According to ML-r2SCAN, a (110) slab of Ti-W-Al compound TiW2Al (space group Fm-3m, cubic) has an adsorption energy of CO by r2SCAN of -2.72 eV. At the ML-r2SCAN level, a (20-21) slab of La-Au-Pd compound LaAu4Pd6 (space group P-6m2, hexagonal) shows an adsorption energy of H by r2SCAN of -0.68 eV. According to an ML model of the study of adsorption in HSE06 (starting from r2SCAN's structures), the (001) surface of Ba2Fe2Ge2N (space group C2/m) has an adsorption energy of CO by HSE06 of -0.81 eV. According to ML-r2SCAN, a (001) slab of Ta5RuMoC5 (tantalum ruthenium molybdenum carbide) (space group I4mm, tetragonal) has an adsorption energy of S by r2SCAN of -1.49 eV.